Surrogate-model predictions

Formula & Space group & Case & Method & Result \\
\hline
monoclinic HfO2 & - & extra, interstitial copper atom beside aluminum replacing a hafnium atom & ML-estimated HSE06 & binding energy of the pair in charge state +2 1.5 eV \\
alpha-Al2O3 & R-3c & Se-on-O substitution immediately neighbouring the Ca-on-Al substitution & estimated HSE06 & neutral-state association energy 1.9 eV \\